Estimated by a model fitted to DFT

ML-DFT-HSE06 gives a Na interstitial neighboring a N dopant on an O site (Na_{i}–N_{O}) in monoclinic hafnia a binding energy Eb (positive means attraction) for N_{O}⁻ + Na_{i}⁺ -> (N_{O}–Na_{i})⁰ of 0.37 eV.